Estimates, from a fitted model

# ML-estimated band gap [electronvolts]
Te0.92S0.08 is 0.49
InRhCl6 is 2.28
RbBaCl3 is 7.57
Rb2Li3Cl5 is 8.47
B4MoSm is 0.37
BaSc2Se4 is 1.74
TlErSe1.84S0.16 (R-3m, No. 166) is 1.52
GeS0.2Se0.8 is 1.25
Mo2PbTe2O11 is 2.95
Eu2FeGe2Se6O is 1.74
Li3Al2B3O9 is 7.06
potassium silver tantalum oxide K0.95Ag0.05Ta3O8 is 4.05
copper cadmium zinc telluride Cu2CdZn2Te5 (I-4m2, No. 119) is 1.22
neodymium niobium oxide NdNb3O9 is 3.49
Sb1.54Bi0.46S0.26Se2.74 is 0.99
DyOBr0.9I0.1 is 5.06